Hf0.73Sr0.27O1.603N0.084 glass
functional: ML-r2SCAN+rVV10
remark: a learned potential made the glass
Young's modulus: 111 GPa